# Neural-network predictions for possibly hypothetical materials (not simulated directly)

[ML-r²SCAN+rVV10 with HSE06 band edges] Mg(0001) contact on AgGaS2(101) (remark: this method failed a lab check): Φ_Bn = 0.56 eV
[ML-r²SCAN+rVV10 with HSE06 band edges] TaO2(100) contact on AlSb(100), fit 3 (remark: this method failed a lab check): Φ_Bn = 1.19 eV
[ML-r²SCAN+rVV10 with HSE06 band edges] Fm-3m YP(100) on P-3m1 Pr2O2Se(01-11) (remark: this method failed a lab check; 4f levels left out): Φ_Bn = 1.40 eV
[ML-r²SCAN+rVV10 with HSE06 band edges] Cmcm ScGe(001) on Pnma LaRhO3(100) (remark: this method failed a lab check): Φ_Bn = 0.72 eV
[ML-r²SCAN+rVV10 with HSE06 band edges] YPd3(110) contact on AlN(10-10) (remark: this method failed a lab check): Φ_Bn = 3.07 eV
[ML-r²SCAN+rVV10 with HSE06 band edges] ThN(111) contact on Al5C3N(0001) (remark: this method failed a lab check): Φ_Bn = 0.35 eV
[ML-r²SCAN+rVV10 with HSE06 band edges] Pd3Sn(100) contact on cubic CdS(111)A (remark: this method failed a lab check): Φ_Bn = 0.55 eV
[ML-r²SCAN+rVV10 with HSE06 band edges] Fm-3m NbN(100) on P42/mbc SeO2(100) (remark: this method failed a lab check): Φ_Bn = 1.98 eV
[ML-r²SCAN+rVV10 with HSE06 band edges] P21/c MoO2(010) on P63/mmc SrAgP(0001) (remark: this method failed a lab check): Φ_Bn = 1.04 eV
[ML-r²SCAN+rVV10 with HSE06 band edges] LaBi(100) contact on Mg3Sb2(0001) (remark: this method failed a lab check): Φ_Bn = 0.40 eV
[ML-r²SCAN+rVV10 with HSE06 band edges] Pt(111) contact on NdCuS2(001) (remark: this method failed a lab check; 4f levels left out): Φ_Bn = 1.23 eV
[ML-r²SCAN+rVV10 with HSE06 band edges] RuAl(111) contact on Rh2O3(001) (remark: this method failed a lab check): Φ_Bn = 1.02 eV
[ML-r²SCAN+rVV10 with HSE06 band edges] ZrH2(101) contact on AlNbO4(110) (remark: this method failed a lab check): Φ_Bn = 0.76 eV
[ML-r²SCAN+rVV10 with HSE06 band edges] hexagonal Co(10-11) contact on YSF(10-10) (remark: this method failed a lab check): Φ_Bn = 0.90 eV
[ML-r²SCAN+rVV10 with HSE06 band edges] P42/mnm MoO2(101) on P63/mmc K3As(0001) (remark: this method failed a lab check): Φ_Bn = -0.21 eV
[ML-r²SCAN+rVV10 with HSE06 band edges] Pd7Se2(10-1) contact on Pb2ZrTiO6(110) [perovskite (100)] (remark: this method failed a lab check): Φ_Bn = 1.70 eV
[ML-r²SCAN+rVV10 with HSE06 band edges] P42/mnm TaO2(110) on P4/nmm PbBrF(001), fit 2 (remark: this method failed a lab check): Φ_Bn = -0.11 eV
[ML-r²SCAN+rVV10 with HSE06 band edges] Ni3N(0001) contact on TeO2(101) (remark: this method failed a lab check): Φ_Bn = 1.77 eV
[ML-r²SCAN+rVV10 with HSE06 band edges] MoP2(010) contact on ScNbO4(010) (remark: this method failed a lab check): Φ_Bn = 1.15 eV
[ML-r²SCAN+rVV10 with HSE06 band edges] Nb3Te(111) contact on WS2(0001) (remark: this method failed a lab check): Φ_Bn = 0.57 eV
[ML-r²SCAN+rVV10 with HSE06 band edges] IrGe(001) contact on cubic C(111), fit 2 (remark: this method failed a lab check): Φ_Bn = 4.42 eV
[ML-r²SCAN+rVV10 with HSE06 band edges] Pm-3m LuMg(110) on Fd-3m Ca2Ta2O7(110) (remark: this method failed a lab check): Φ_Bn = 0.61 eV
[ML-r²SCAN+rVV10 with HSE06 band edges] Hf3AlN(001) contact on monoclinic HfZrO4(001) [ferroelectric hafnia (100)] (remark: this method failed a lab check): Φ_Bn = 1.16 eV
[ML-r²SCAN+rVV10 with HSE06 band edges] P-3m1 SiTe2(0001) on Fm-3m GeTe(111) (remark: this method failed a lab check): Φ_Bn = 0.53 eV